Machine-learning estimates for real and hypothetical materials (not simulated directly).

Task: estimate the ML-r2SCAN result for the LaZr2TaSnC3(111) surface (P4/mmm, no. 123).
Answer: work function 3.31 eV

Q: What does ML-HSE06 give for Ca8P5F (I-4)?
A: The electronic part of the relative permittivity (ε_el) is 6.88.

Task: estimate the ML-r2SCAN result for NaZnCr4Ga3S12 (P1, no. 1).
Answer: bulk modulus 59 GPa

Task: estimate the ML-r2SCAN on a learned potential's paths result for O vacancy migration in Ba3Sr2V4O15 (I4/mmm, no. 139) (ion charge: -2, path: the easiest).
Answer: diffusion energy barrier 0.56 eV

Task: estimate the ML-r2SCAN result for Ti2PtAl (Immm, no. 71).
Answer: shear modulus 69 GPa

Q: What does ML-r2SCAN give for the (112) surface of Co3Al2B2 (Cmmm)?
A: The work function is 4.87 eV.

Task: estimate the ML-r2SCAN result for Y4Sb3Te (Pmmm, no. 47).
Answer: enthalpy of formation -1.48 eV per atom

Q: What does ML-r2SCAN give for the NiCu3Ga4Al4(110) surface (P-43m, no. 215)?
A: The specific surface energy is 1.35 J/m^2.

Q: What does ML-r2SCAN+rVV10 give for monolayer Sb2Te3 on MoSi2(110)?
A: The unrelaxed separation energy per unit area is 1.23 J/m^2.

Task: estimate the ML-r2SCAN result for Ni6TaRe2 (C2/m, no. 12).
Answer: estimated band gap 0.00 eV

Q: What does ML-r2SCAN give for crystalline TaVN2 on amorphous SiO2 (remark: a learned potential made the glass; this method failed a lab check)?
A: The effective metal work function is 3.55 eV.

Task: estimate the ML-r2SCAN with HSE06 band edges result for Ca vacancy in BaCaAg2Sb2 (P-3m1) (in the growth that favours it most) (remark: further charges may be stable).
Answer: formation energy with the Fermi level at midgap 0.02 eV

Q: What does ML-HSE06 give for Cs2PdCl4 (I4/mmm, no. 139)?
A: The estimated band gap is 3.16 eV.

Q: What does ML-r2SCAN+rVV10 with HSE06 band edges give for monolayer GaS on Rh(100) (remark: this method failed a lab check)?
A: The Schottky barrier to the conduction band is 1.05 eV.

Task: estimate the ML-HSE06 result for the BaS(010) surface (P2_12_12_1, no. 19) (from the bulk band edges).
Answer: IP 4.72 eV

Q: What does ML-HSE06 give for Ba2Ag2Au15 (R-3m)?
A: The estimated band gap is 0.00 eV.

Task: estimate the ML-r2SCAN+rVV10 with HSE06 band edges result for NbP(001) on top of CaZnF4(001) (remark: this method failed a lab check).
Answer: Schottky barrier to the conduction band 1.56 eV

Q: What does ML-r2SCAN give for Rh3IrAl4 (Pmmm)?
A: The enthalpy of formation is -1.13 eV per atom.

Task: estimate the ML-r2SCAN result for FeZn5Al8 (I-4m2, no. 119).
Answer: estimated band gap 0.00 eV

Q: What does ML-HSE06 give for Cl on O's site in MgV2O6 (C2/m) (remark: further charges may be stable)?
A: The (+/0) donor level above the valence band is 2.32 eV.

Q: What does ML-r2SCAN give for the Ca3IrAu2Pb3(10-10) surface (P-62m, no. 189)?
A: The specific surface energy is 0.75 J/m^2.

Q: What does ML-r2SCAN give for amorphous Si64Sc36 oxynitride with 9% N (remark: a learned potential made the glass)?
A: The estimated E_g (with band tails) is 3.65 eV.

Task: estimate the ML-r2SCAN result for KNa2Pr3O6 (R-3m, no. 166).
Answer: average linear thermal expansion coefficient at 300 K 15.2 ×10⁻⁶ K⁻¹

Task: estimate the ML-r2SCAN result for Li6Ca3Hf6Ni2Te6S12 (P-1, no. 2).
Answer: isotopically pure average lattice thermal conductivity at 300 K (r2SCAN, BTE) 2.15 W/mK